rhombohedral CeBaP2(01-12) slab (No. 166), from the bulk band edges
functional: ML-HSE
VBM depth below vacuum: 3.92 eV

TaH4BePO4 (Pna21), (010) surface, from the bulk band edges
functional: ML-r²SCAN
VBM depth below vacuum: 6.83 eV

orthorhombic Ti2Sr3O7(010) slab (No. 42), from the bulk band edges
functional: ML-HSE
VBM depth below vacuum: 4.78 eV

orthorhombic Rb5GeAs3(101) slab (No. 62), from the bulk band edges
functional: ML-HSE
VBM depth below vacuum: 2.49 eV

orthorhombic V2CaO6(010) slab (No. 60), from the bulk band edges
functional: ML-r²SCAN
VBM depth below vacuum: 8.17 eV

NaGa3(N3)N3 (Pmn21), (001) surface, from the bulk band edges
functional: ML-HSE
VBM depth below vacuum: 4.85 eV

orthorhombic Be3Cs10Ge2P8(100) slab (No. 62), from the bulk band edges
functional: ML-HSE
VBM depth below vacuum: 2.48 eV

tetragonal HoNaF4(101) slab (No. 140), from the bulk band edges
functional: ML-r²SCAN
remark: 4f levels left out
VBM depth below vacuum: 8.97 eV

Ba7TaSi2N9 (P21/m), (010) surface, from the bulk band edges
functional: ML-r²SCAN
VBM depth below vacuum: 1.78 eV

In3ScF6 (R-3), (01-12) surface, from the bulk band edges
functional: ML-r2SCAN+U
VBM depth below vacuum: 5.04 eV

Sc2SnO5 (Pnma), (100) surface, from the bulk band edges
functional: ML-r²SCAN
VBM depth below vacuum: 6.79 eV

rhombohedral InSr2SbO6(10-14) slab (No. 148), from the bulk band edges
functional: ML-HSE
VBM depth below vacuum: 7.45 eV